These calculated values have been blurred a little, so none is exact.

The approximate HSE06+SOC prediction for the valence-band offset (Al$_{0.8125}$Ga$_{0.1875}$P$_{0.75}$Sb$_{0.25}$ minus Al$_{0.875}$Ga$_{0.125}$As) of an Al$_{0.8125}$Ga$_{0.1875}$P$_{0.75}$Sb$_{0.25}$/Al$_{0.875}$Ga$_{0.125}$As heterostructure, coherently strained to (001)-oriented GaAs is about 0.3 eV.
The approximate HSE06+SOC value of the valence-band offset (Al$_{0.25}$Ga$_{0.75}$As$_{0.3125}$P$_{0.6875}$ minus In$_{0.125}$Al$_{0.875}$P) for an Al$_{0.25}$Ga$_{0.75}$As$_{0.3125}$P$_{0.6875}$/In$_{0.125}$Al$_{0.875}$P heterostructure, coherently strained to (001)-oriented AlAs$_{0.125}$P$_{0.875}$ is 0.7 eV.
Evaluating the valence-band offset (SrHf$_{0.25}$Ti$_{0.75}$O$_{3}$ minus BiScO$_{3}$) for a SrHf$_{0.25}$Ti$_{0.75}$O$_{3}$/bismuth scandate heterostructure, coherently strained to (001)-oriented BiScO$_{3}$ with approximate dielectric-dependent hybrid+SOC gives -1.12 eV.
The approximate HSE06+SOC value of the valence-band offset (In$_{0.4375}$Al$_{0.5}$Ga$_{0.0625}$As minus GaAs$_{0.625}$Sb$_{0.375}$) for an In$_{0.4375}$Al$_{0.5}$Ga$_{0.0625}$As/GaAs$_{0.625}$Sb$_{0.375}$ heterostructure, coherently strained to (110)-oriented GaAs is about -0.51 eV.
According to approximate HSE06+SOC, the valence-band offset (In$_{0.25}$Al$_{0.75}$As$_{0.375}$Sb$_{0.625}$ minus In$_{0.4375}$Ga$_{0.5625}$As$_{0.8125}$Sb$_{0.1875}$) for an In$_{0.25}$Al$_{0.75}$As$_{0.375}$Sb$_{0.625}$/In$_{0.4375}$Ga$_{0.5625}$As$_{0.8125}$Sb$_{0.1875}$ heterostructure, coherently strained to (001)-oriented InP$_{0.9375}$Sb$_{0.0625}$ equals about 0.20 eV.
In the case of an InAs$_{0.8125}$Sb$_{0.1875}$/AlAs$_{0.0625}$Sb$_{0.9375}$ heterostructure, coherently strained to (001)-oriented InAs, the valence-band offset (InAs$_{0.8125}$Sb$_{0.1875}$ minus AlAs$_{0.0625}$Sb$_{0.9375}$) from approximate HSE06+SOC is about 0.03 eV.
